At the ML-r2SCAN meta-GGA level, YGa6 on 6H-SiC(0001) shows an interfacial energy of 1.5 J m-2.